Surrogate-model predictions for possibly hypothetical materials (not first-principles results)

When migration of the indium vacancy in Fe₃InGe₂ (No. 191) (path: the easiest) is calculated with ML-r2SCAN on a learned potential's paths, the migration barrier is 1.23 eV.

We ran ML-HSE06 on a learned potential's paths on strontium hopping between interstitial positions in Sr₄Bi₂O (No. 139) (ion charge: 2, path: the easiest) and found that its migration barrier is 0.71 eV.

We ran ML-HSE06 on a learned potential's paths on migration of the oxygen vacancy in BiTa₈V₇O₄₀ (No. 8) (ion charge: -2, path: the easiest) and found that its migration barrier is 1.04 eV.

When ruthenium hopping between interstitial positions in TiNiRu₂B (No. 10) (path: the easiest) is calculated with ML-r2SCAN on a learned potential's paths, the migration barrier is 0.69 eV.

We ran ML-r2SCAN on a learned potential's paths on niobium hopping between interstitial positions in Sc₆Nb₂C₇ (No. 5) (path: the easiest) and found that its migration barrier is 1.36 eV.

We ran ML-r2SCAN+rVV10 on a learned potential's paths on selenium hopping between interstitial positions in niobium diselenide (No. 160) (path: the easiest) and found that its migration barrier is 0.38 eV.

When migration of the sulfur vacancy in zinc thioaluminate (No. 121) (ion charge: 2, path: the easiest) is calculated with ML-HSE06 on a learned potential's paths, the migration barrier is 1.41 eV.

When migration of the oxygen vacancy in Mg₃Ru₂O₇ (No. 36) (path: the easiest) is calculated with ML-r2SCAN on a learned potential's paths, the migration barrier is 1.35 eV.

We ran ML-HSE06 on a learned potential's paths on V migration by the vacancy mechanism in ZnVO3 (Cc) (charge: 2, path: the easiest) and found that its migration barrier is 1.95 eV.

We ran ML-HSE06 on a learned potential's paths on Be migration by the interstitial mechanism in CsBeP (P63/mmc) (charge: 2, path: the easiest) and found that its migration barrier is 0.70 eV.

We ran ML-r2SCAN on a learned potential's paths on migration of the magnesium vacancy in Mg₁₄Te₂Se₉O₃ (No. 215) (ion charge: 2, path: the easiest) and found that its migration barrier is 0.81 eV.

We ran ML-r2SCAN on a learned potential's paths on iridium hopping between interstitial positions in Ca₂LaIr (No. 63) (path: the easiest) and found that its migration barrier is 0.79 eV.

We ran ML-r2SCAN on a learned potential's paths on gallium hopping between interstitial positions in Sc₂ZnGa₉ (No. 123) (path: the easiest) and found that its migration barrier is 0.18 eV.

When lead hopping between interstitial positions in Sr₂PbZr₃O₉ (No. 62) (ion charge: 1, path: the easiest) is calculated with ML-r2SCAN on a learned potential's paths, the migration barrier is 0.49 eV.

When Cd migration by the vacancy mechanism in Mn4Cd3CuSbN3 (Pmn21) (path: the easiest) is calculated with ML-r2SCAN on a learned potential's paths, the migration barrier is 0.49 eV.

When migration of the magnesium vacancy in Mg₂AsO₄ (No. 141) (ion charge: 2, path: the easiest) is calculated with ML-r2SCAN+U on a learned potential's paths, the migration barrier is 1.00 eV.

When migration of the indium vacancy in InRuO₄ (No. 14) (ion charge: 3, path: the easiest) is calculated with ML-r2SCAN on a learned potential's paths, the migration barrier is 1.81 eV.

When B migration by the vacancy mechanism in LaRh2Al2B (P4/mmm) (path: the easiest) is calculated with ML-r2SCAN on a learned potential's paths, the migration barrier is 2.44 eV.

We ran ML-HSE06 on a learned potential's paths on B migration by the vacancy mechanism in SrB2S4 (I4/m) (charge: 2, path: the easiest) and found that its migration barrier is 1.42 eV.

When migration of the fluorine vacancy in Cr₂(AsO₄)F (No. 15) (ion charge: -1, path: the easiest) is calculated with ML-HSE06 on a learned potential's paths, the migration barrier is 1.18 eV.

We ran ML-r2SCAN on a learned potential's paths on calcium hopping between interstitial positions in calcium nitride (No. 60) (ion charge: 1, path: the easiest) and found that its migration barrier is 0.41 eV.

When Pb migration by the vacancy mechanism in UPbW3O9 (Pbcm) (charge: 2, path: the easiest) is calculated with ML-HSE06 on a learned potential's paths, the migration barrier is 2.21 eV.

We ran ML-r2SCAN+rVV10 on a learned potential's paths on Y migration by the interstitial mechanism in YSb (F-43m) (charge: 3, path: the easiest) and found that its migration barrier is 0.80 eV.

We ran ML-r2SCAN on a learned potential's paths on As migration by the vacancy mechanism in WAs2 (C2/m) (path: the easiest) and found that its migration barrier is 0.85 eV.

When W migration by the interstitial mechanism in TiW2O7 (Pc) (charge: 2, path: the easiest) is calculated with ML-r2SCAN+U on a learned potential's paths, the migration barrier is 1.54 eV.

When La migration by the interstitial mechanism in LaBO3 (Pm-3m) (charge: 3, path: the easiest) is calculated with ML-r2SCAN on a learned potential's paths, the migration barrier is 1.34 eV.

When magnesium hopping between interstitial positions in magnesium oxide (No. 186) (ion charge: 2, path: the easiest) is calculated with ML-HSE06 on a learned potential's paths, the migration barrier is 0.99 eV.

We ran ML-HSE06 on a learned potential's paths on zinc hopping between interstitial positions in Zn₂OS (No. 122) (ion charge: 2, path: the easiest) and found that its migration barrier is 0.48 eV.

When O migration by the vacancy mechanism in Th14Re2Sn2O39 (Cc) (charge: -2, path: the easiest) is calculated with ML-HSE06 on a learned potential's paths, the migration barrier is 0.85 eV.

We ran ML-r2SCAN on a learned potential's paths on migration of the neodymium vacancy in NdSiSb₃O₁₁ (No. 1) (ion charge: 3, path: the easiest) and found that its migration barrier is 3.56 eV.

When migration of the chromium vacancy in YCr₂MoP₄O₁₆ (No. 2) (ion charge: 2, path: the easiest) is calculated with ML-HSE06 on a learned potential's paths, the migration barrier is 2.96 eV.

We ran ML-r2SCAN on a learned potential's paths on silver hopping between interstitial positions in AgLaSe₂ (No. 122) (ion charge: 1, path: the easiest) and found that its migration barrier is 0.09 eV.